Estimates, from a fitted model

Columns: ML-estimated bulk modulus [GPa]; ML-estimated formation enthalpy per atom [eV per atom]
Mn2.43Fe0.3995Zr0.0705Ca0.12Al1.98Si3O12 177 -2.95
C2KMgNaO6 57 -2.14
EuOSb2 43.6 -1.56
As4Cs3TbZn3 29.7 -0.71
Ga4SiC4 155 0.07
CeSbTe4 39.9 -0.77
Hf2Al3As5O21 72 -2.41
As7Co6Rh16 202 -0.35
Bi3Ru 61 0.01
tetragonal BiCe2Si2 (P4/mbm) 71 -0.81
MoNi2 235 -0.08
rhombohedral Ba3CrNb0.99Ta0.01O8.5 (R-3m) 70 -2.90
Mn2Sn0.99Si0.01 65 -0.08
Au3Ge4Pd2Yb4 99 -0.77
FeHfIrRu 235 -0.53
Nb2Sn4S9 31.5 -0.74
Bi2PtS4 42.7 -0.37
orthorhombic CrITe (Pmmn) 18.0 -0.47
tetragonal Ti0.9Ge0.1O2 (P4_2/mnm) 214 -3.14
TmIn0.05Bi0.95 61 -0.94
Fe4InP12 146 -0.43
B0.015C1.017Ge0.2Si0.8 212 -0.26
Br2Zr 33.1 -1.54
BSe0.04Te0.96 (Fm-3m) 41.9 -0.01
As2Pd3O8 (P-3m1) 37.6 -1.05
vanadium digermanide 135 -0.17
Y0.7Zr0.3 49.8 -0.06
Ti2Fe0.88Co0.12O5 166 -2.82
Fe2Ni5 182 -0.10
rhombohedral KNdO2 (R-3m) 76 -2.93
tetragonal Cs0.83Fe1.376Ni0.344Se2 (I4/mmm) 24.8 -0.75
cobalt tribromide 14.9 -0.59